zirconium monoboride (P63/mmc)
functional: ML-r2SCAN meta-GGA
estimated band gap: 0.00 eV

Hf3W2 (R-3m), (20-25) surface
functional: ML-r2SCAN meta-GGA
r²SCAN adsorption energy of H: -1.14 eV

Yb4OCl6 (P63mc)
functional: ML-r2SCAN meta-GGA
formation enthalpy: -2.77 eV atom⁻¹

Co4TiO8 (C2)
functional: ML-r2SCAN meta-GGA
direction-averaged coefficient of linear thermal expansion (CLTE) at 300 K: 5.8 ppm/°C

a-Al18.7La10.6Hf6.1Si5.3O44.5N14.8
functional: ML-r²SCAN+rVV10
remark: a learned potential made the glass
dens.: 5.19 g/cc

β-Al1.25In0.25Ga0.5O3/β-Al0.25Ga1.75O3 on β-Ga2O3(001)
functional: an ML model of a dielectric-dependent hybrid+SOC
remark: this method failed a lab check
E_c(β-Al0.25Ga1.75O3) - E_c(β-Al1.25In0.25Ga0.5O3): -0.46 eV

Ba2ZnCrN4 (Pmmn)
functional: ML-r2SCAN meta-GGA
hole mass: 1.40 m_e

RhPt3Sb4 (P2/m)
functional: ML-r2SCAN meta-GGA
estimated band gap: 0.00 eV

(100) Sn5Si surface (Cmmm)
functional: ML-DFT (PBEsol)
E_vac − E_F: 4.25 eV

Rb2Hg3Cl8 (C2/m)
functional: ML-DD-r²SCANH with spin-orbit coupling
estimated band gap: 5.89 eV

tetragonal Bi2OS2(001)/monoclinic InGa3N4(010) [wurtzite (11-20)] heterojunction
functional: ML-r²SCAN+rVV10 with HSE06 band edges
E_v(Bi2OS2) - E_v(InGa3N4): 0.56 eV

BaMg2InGa (I4mm)
functional: ML-r²SCAN+rVV10
estimated band gap: 0.00 eV

Nb2Se5 (P21/m)
functional: ML-DFT (PBEsol)
intrinsic resistivity at 300 K: 162 uOhm cm

InxGa1−xAs (x = 0.8125)/In0.125Ga0.875As0.625Sb0.375 heterostructure, strained to InP (110)
functional: ML-HSE06+SOC
remark: this method failed a lab check
E_c(In0.125Ga0.875As0.625Sb0.375) - E_c(In0.8125Ga0.1875As): 0.36 eV

monolayer Sb2Te3 on Pd(111)
functional: ML-r²SCAN+rVV10
W_ad (unrelaxed): 1.89 J/m²

Y2O2S (P-3m1), Zr on Y's site
functional: ML-HSE06 hybrid DFT
remark: further charges may be stable
(+/0) defect level above the top of the valence band: 3.69 eV